These calculated values have been blurred a little, so none is exact

[approximate HSE06] zinc-blende GaAs, single As vacancy next to the B-on-Ga substitution (remark: B_Ga–v_As can rearrange into a lower defect; v_As can rearrange into a lower defect): binding energy when E_F lies at mid-gap = 0.61 eV
[approximate HSE06] diamond cubic Si, Sn_Si-Te_Si complex: binding energy of the +1 complex = -0.3 eV
[approximate HSE06] bixbyite In2O3, single F atom replacing O with Ge on the In sublattice as its nearest neighbour: binding energy (Fermi level at the host's own trapped hole's level) = -0.6 eV
[approximate HSE06] baddeleyite (ZrO2), complex of a carbon atom occupying an oxygen site and strontium in place of one zirconium atom (remark: C_O–Sr_Zr(+4) is lower with its parts further apart; the host may rearrange around C_O–Sr_Zr(+4); C_O–Sr_Zr(+4) may not be converged): binding energy for E_F pinned at mid-gap = 2.69 eV
[approximate HSE06] 2H-MoS2, P on S's site next to a vacancy of Mo (remark: P_S–v_Mo(0) can rearrange into a lower defect; P_S–v_Mo can rearrange into a lower defect): fixed-charge binding energy (q = 0) = 1.87 eV
[approximate HSE06] 4H-SiC, interstitial N atom and a single Cl atom replacing C side by side (remark: Cl_C–N_i(+2) is lower with its parts further apart; N_i can rearrange into a lower defect): charge-conserving binding energy for Cl_C(+2) + N_i(0) → Cl_C–N_i(+2) = 1.34 eV
[approximate HSE06] wurtzite GaN (P63mc), interstitial H next to interstitial H: binding energy for H_i(+1) + H_i(+1) → H_i–H_i(+2) = -0.11 eV
[approximate HSE06] monoclinic HfO2, O at an interstitial site paired with the Nb-on-Hf substitution at nearest-neighbour distance: binding energy (positive if they attract) (Nb_Hf(0) + O_i(-2) → Nb_Hf–O_i(-2)) = -0.03 eV
[approximate HSE06] bulk 2H-WS2, O on S's site next to Ta on W's site: binding energy for O_S(0) + Ta_W(-1) → O_S–Ta_W(-1) = 0.22 eV
[approximate HSE06] bixbyite Y2O3, hafnium on the yttrium site paired with substitutional hafnium on the yttrium sublattice: binding energy of the -1 complex = 0.69 eV
[approximate HSE06] rutile SnO2 (P42/mnm), nearest-neighbour configuration of the Zn_Sn substitutional defect and Zn at a site normally held by Sn (remark: the host may rearrange around Zn_Sn–Zn_Sn(0)): E_B (neutral) = 1.47 eV
[approximate HSE06] wurtzite AlN, single Ge atom replacing Al adjacent to a single Mg atom replacing Al: binding energy of the complex formed via Ge_Al(+1) + Mg_Al(-1) → Ge_Al–Mg_Al(0) = 0.75 eV
[approximate HSE06] rhombohedral perovskite LaAlO3, Mg_Al-Sr_La complex: binding energy (positive if they attract) (Mg_Al(0) + Sr_La(0) → Mg_Al–Sr_La(0)) = 0.11 eV
[approximate HSE06] Hf0.5Zr0.5O2 in hafnia's polar orthorhombic form, with Hf and Zr in alternate (001) planes, complex of a Sc_Hf substitution and yttrium replacing a hafnium atom (remark: the host may rearrange around Sc_Hf–Y_Hf(+2); the host may rearrange around Sc_Hf(+1); the host may rearrange around Y_Hf(+1)): association energy for Sc_Hf(+1) + Y_Hf(+1) → Sc_Hf–Y_Hf(+2) = 0.9 eV
[approximate HSE06] InGaZnO4 (P2/m), Al_Ga-V_O pair, an ordered alloy: complex binding energy with E_F at mid-gap = 0.27 eV
[approximate HSE06] β-Ga2O3, Mg on Ga's site next to Zn on Ga's site: energy gain upon Mg_Ga(-1) + Zn_Ga(-1) → Mg_Ga–Zn_Ga(-2) = -0.64 eV